crystal & space group & functional & plasmonic quality −ε1/ε2 at 633 nm \\
\hline
La-Zn-Cu-Ni compound LaZn$_2$Cu$_3$Ni$_2$ & Cm, No. 8 & ML-DFT (r2SCAN) & 0.47 \\
La-In-Cu-Ag compound La$_6$In$_2$Cu$_3$Ag$_4$ & Cm, No. 8 & ML-DFT (r2SCAN) & 0.36 \\
La-Pt-Ag compound La$_2$Pt$_2$Ag & P4/mbm, No. 127 & ML-DFT (r2SCAN) & 0.15 \\
Fe-Ir-Pd-Au compound Fe$_7$IrPd$_{21}$Au$_{49}$ & F$\bar{4}$3m, No. 216 & ML-DFT (r2SCAN) & 0.46 \\
MgNiPd$_3$Rh$_3$C$_2$ & P4/mmm, No. 123 & ML-DFT (r2SCAN) & 0.28 \\
LaHfZrTiGa & P1, No. 1 & ML-DFT (r2SCAN) & 0.13 \\
Ni-Rh-Ga compound NiRh$_3$Ga$_4$ & P4/mmm, No. 123 & ML-DFT (r2SCAN) & 0.05 \\
Mg-In-Ga compound Mg$_6$InGa & C2/m, No. 12 & ML-DFT (r2SCAN) & 1.69 \\
Ba-Rh-Ga compound Ba$_5$Rh$_4$Ga & P4/mmm, No. 123 & ML-DFT (r2SCAN) & 0.14 \\
Rh$_4$SiAs & C2/c, No. 15 & ML-DFT (r2SCAN) & 0.09 \\
Y2N3 & P-4 & ML-DFT (r2SCAN) & 0.42 \\
Cu3Ti2Ga & Cmmm & ML-DFT (r2SCAN) & 0.04 \\
Ca$_2$AlTc$_2$Ag$_2$W$_6$ & C2/c, No. 15 & ML-DFT (r2SCAN) & 0.00 \\
Ca-Ag-Pt compound Ca$_3$Ag$_3$Pt$_8$ & Immm, No. 71 & ML-DFT (r2SCAN) & 0.23 \\
gold zinc arsenide AuZn$_5$As$_4$ & I4/mmm, No. 139 & ML-DFT (r2SCAN) & 0.03 \\
La-Sn compound La$_7$Sn & C222, No. 21 & ML-DFT (r2SCAN) & 0.59 \\
Ba$_3$Ca$_7$Mn$_3$Ga$_4$Fe & P4/mmm, No. 123 & ML-DFT (r2SCAN) & 0.26 \\
Hf-Nb-Ru compound Hf$_5$NbRu$_4$ & P4/mmm, No. 123 & ML-DFT (r2SCAN) & 0.03 \\
vanadium rubidium antimonide V$_6$RbSb & Pm$\bar{3}$, No. 200 & ML-DFT (r2SCAN) & 0.06 \\
Tm6Ni2Si & Immm & ML-DFT (r2SCAN) & 0.10 \\
Ir-Ni compound Ir$_5$Ni$_4$ & I4/mmm, No. 139 & ML-DFT (r2SCAN) & 0.70 \\
Sr4SnGePd4 & C2/m & ML-DFT (r2SCAN) & 0.29 \\
HfSc2Zn & P4/mmm & ML-DFT (r2SCAN) & 0.14 \\
La-Mn-Ga-Pt compound LaMn$_2$Ga$_2$Pt & P6$_3$/mmc, No. 194 & ML-DFT (r2SCAN) & 0.11 \\